Values estimated by a neural network for materials that may not exist (not first-principles results)

## C3 Ca2 La1 O16 Sc19 [Pm, monoclinic]
ML-r²SCAN results
reflectance (λ = 650 nm): 58.3 %

## Ba3 Cu1 Ga1 Mg11 Ru4 [P4/mmm, tetragonal]
ML-r²SCAN results
reflectance (λ = 633 nm): 43.9 %

## Cu1 S7 Si1 Y3 [P6<sub>3</sub>, hexagonal], (10-11) facet
ML-r2SCAN+rVV10 results
mean tensile surface stress (τ<sub>11</sub> + τ<sub>22</sub>)/2: 0.40 N/m

## Pt8 Rh1 [I4/mmm, tetragonal]
ML-r²SCAN results
elastic stiffness C12: 173 GPa